{"formula": "CsFeCuCl2F5", "sg": "P21", "xc": "ML-r²SCAN", "electron band mass [mₑ]": 7.8}
{"formula": "Ba2Zn3Se5", "sg": "Cm", "xc": "ML-r²SCAN", "electron band mass [mₑ]": 0.29}
{"formula": "Mg3Fe4O7", "sg": "Immm", "xc": "ML-r²SCAN+U", "electron band mass [mₑ]": 0.54}
{"formula": "monoclinic ScTa(PO4)2(SO4)", "sg": "Cc", "xc": "ML-r²SCAN", "electron band mass [mₑ]": 4.4}
{"formula": "K15Ba2Sr7Pa8Se33", "sg": "P-1", "xc": "ML-r²SCAN+rVV10", "electron band mass [mₑ]": 10.0}
{"formula": "orthorhombic BaCaMnS3", "sg": "Pnma", "xc": "ML-r²SCAN", "electron band mass [mₑ]": 0.73}
{"formula": "monoclinic Mo2VCl2F2", "sg": "C2/m", "xc": "ML-r²SCAN+U+rVV10", "electron band mass [mₑ]": 1.66}
{"formula": "tetragonal ReCrAsO6", "sg": "P42nm", "xc": "ML-r²SCAN+U", "electron band mass [mₑ]": 2.17}
{"formula": "monoclinic P3O5", "sg": "Cc", "xc": "ML-r²SCAN", "electron band mass [mₑ]": 3.2}
{"formula": "trigonal ScB3S6", "sg": "P-3m1", "case": "carriers: electrons", "xc": "ML-HSE06 with spin-orbit coupling where it matters, over all directions", "electron band mass [mₑ]": 0.82}
{"formula": "orthorhombic KHfF5", "sg": "Immm", "xc": "ML-r²SCAN", "electron band mass [mₑ]": 1.65}
{"formula": "hexagonal AgTe2H12Au3S6", "sg": "P63/m", "xc": "ML-r²SCAN+rVV10", "electron band mass [mₑ]": 0.49}
{"formula": "orthorhombic Sc2ZrSiO4(AsO4)2", "sg": "Imma", "xc": "ML-r²SCAN", "electron band mass [mₑ]": 1.79}
{"formula": "monoclinic Fr2Cu4ReBr6Cl6", "sg": "P21", "xc": "ML-r²SCAN+rVV10", "electron band mass [mₑ]": 12.9}
{"formula": "orthorhombic K2CdRhF7", "sg": "Imma", "xc": "ML-r²SCAN", "electron band mass [mₑ]": 1.82}
{"formula": "Cs2VI4Br2", "sg": "P-1", "xc": "ML-r²SCAN+U+rVV10", "electron band mass [mₑ]": 2.8}
{"formula": "orthorhombic Li2PoO3", "sg": "Cmme", "xc": "ML-r²SCAN+rVV10", "electron band mass [mₑ]": 0.99}
{"formula": "orthorhombic FrRb3I4", "sg": "Cmmm", "xc": "ML-r²SCAN+rVV10", "electron band mass [mₑ]": 0.34}
{"formula": "triclinic ZrSn7H5O7", "sg": "P-1", "xc": "ML-r²SCAN+rVV10", "electron band mass [mₑ]": 0.78}
{"formula": "tetragonal Tl3POS3", "sg": "I4/mcm", "xc": "ML-r²SCAN+rVV10", "electron band mass [mₑ]": 0.41}
{"formula": "triclinic C17H12ClNO", "sg": "P-1", "xc": "ML-r²SCAN+rVV10", "electron band mass [mₑ]": 6.3}
{"formula": "orthorhombic YBrCl", "sg": "Amm2", "xc": "ML-r²SCAN+rVV10", "electron band mass [mₑ]": 1.21}
{"formula": "AgTiVO5", "sg": "P21/c", "xc": "ML-r²SCAN+rVV10", "electron band mass [mₑ]": 1.97}
{"formula": "K6MoP4", "sg": "P63mc", "xc": "ML-r²SCAN+rVV10", "electron band mass [mₑ]": 2.9}
{"formula": "GdCrF6", "sg": "R-3", "xc": "ML-r²SCAN+U", "electron band mass [mₑ]": 7.1}
{"formula": "Li2Rh2ZrS6", "sg": "P21/c", "xc": "ML-r²SCAN", "electron band mass [mₑ]": 1.02}
{"formula": "trigonal Mg5Cr2Fe20Co3O40", "sg": "P-3m1", "xc": "ML-r²SCAN+U", "electron band mass [mₑ]": 2.66}
{"formula": "hexagonal Rb6CaSe4", "sg": "P63mc", "xc": "ML-r²SCAN+rVV10", "electron band mass [mₑ]": 0.35}
{"formula": "carbon nitride imide (C2HN3)", "xc": "ML-r²SCAN", "electron band mass [mₑ]": 0.65}
{"formula": "SrLaAuTe3", "sg": "P21/m", "xc": "ML-r²SCAN+rVV10", "electron band mass [mₑ]": 0.39}
{"formula": "tetragonal KTl2In3Te2Se4", "sg": "I-4m2", "xc": "ML-r²SCAN+rVV10", "electron band mass [mₑ]": 0.35}
{"formula": "triclinic C24H18N4", "sg": "P-1", "xc": "ML-r²SCAN+rVV10", "electron band mass [mₑ]": 4.2}